Sr3PbS4 (space group R-3m), Pb on S's site
functional: ML-HSE06
remark: further charges may be stable
charge-state transition level (+1/0) referenced to the VBM: 1.52 eV

interface between CoAl (110) and Sc2Si2O7 (111)
functional: ML-r2SCAN+rVV10 with HSE06 band edges
n-type barrier height: 2.10 eV

Na2CdGeS4 (space group Pmn21), neutral S vacancy, S-rich
functional: ML-r2SCANh
formation energy E_f: 2.17 eV

ordered Sr0.5Ca0.5La2Bi2 (space group P4/nmm, No. 129)
functional: ML-r2SCAN
predicted energy band gap: 0.00 eV